Estimates, from a fitted model

For each compound: ML-estimated lattice thermal conductivity [W/(m K)]; ML-estimated thermal conductivity [W/m·K]; ML-estimated mean atomic volume [Å³/atom]; ML-estimated formation enthalpy [eV/atom]
Ru5Au8 is 3.6 29.9 15.60 0.24
RuCoBi is 3.4 9.6 16.73 0.17
InCu0.41Ag0.59Te2 is 1.8 1.66 31.4 -0.31
Fe0.71Co0.29As2 is 13 7.5 15.39 -0.28
Gd12Ir5Bi is 2.1 3.58 25.9 -0.68
BaSb3 is 0.64 1.38 34.1 -0.62
Ca0.644Ba0.276Fe4Sb12.04 is 1.6 1.73 22.7 -0.19
In0.88Fe0.12Sb is 2.0 3.44 29.2 -0.13
BaNaAs is 1.4 1.36 30.0 -1.0
KFeP is 5.7 6.8 21.9 -0.52
RuGe0.2Al2Te0.8 is 3.7 4.04 18.44 -0.53
MnCuGe is 3.5 10.5 14.18 -0.11
Mg0.8Cd0.2CuP is 1.7 2.12 15.61 -0.45
Eu2P4Ni7 is 4.6 13.1 14.07 -0.8
EuSiAs is 3.8 3.56 24.3 -0.9
LaGa4Pt6 is 1.8 17.1 16.87 -0.76
CuIn0.8Al0.2Te2 (I-42d, No. 122) is 3.7 2.72 29.0 -0.36
ZrNiGe (F-43m, No. 216) is 12 7.4 15.68 -0.8
MnGe2 is 3.4 10.6 15.04 -0.07
Mg9CdSi3Te16 is 1.3 1.13 30.5 -0.72
La0.89Ni3.2Pd0.8Sb12.02 is 1.7 7.9 23.3 -0.32
Ba3GaSb3 (P2_1/c, No. 14) is 0.79 0.88 37.6 -1.0
RuGe0.1Sb2Te0.9 is 1.3 2.08 23.9 -0.28
Cu0.01Bi2S2.77Se0.23 is 0.77 0.70 25.5 -0.32
In3GaN4 (I-42m, No. 121) is 50 35.4 14.36 -0.22
NaVSiPt3 is 3.2 6.9 15.62 -0.57
Ca3GaSb3 is 1.3 1.48 29.4 -0.9
Cu0.72Ag0.28InTe2 is 2.1 1.82 30.4 -0.31
NbAlRh is 9 11.3 15.34 -0.67
CeMg2Sb2 is 4.3 3.05 29.3 -0.8
Na2ZnSn3Se8 is 0.9 0.84 28.3 -0.68
Ce0.91Ir3.88Rh0.12Sb11.97 is 2.7 3.33 23.9 -0.47